Neural-network predictions for possibly hypothetical materials (not calculations).

| formula | space group | theory | remark | result |
|---|---|---|---|---|
| Ca2Mn3IrGe4 | P-4m2 | ML-DFT-r2SCAN | - | plasma energy 2.4 eV |
| Ra2NdTaO6 | Fm-3m | ML-DFT-r2SCAN | - | CBM effective mass 0.6 m0 |
| Ag₃Ge₂ | C222 | ML-DFT-r2SCAN | - | ΔE_f 0.2 eV/atom |
| amorphous Si₀.₃₇C₀.₆₃ (2.861 g/cc) | - | ML-DFT-r2SCAN | a learned potential made the glass | static relative permittivity 14 |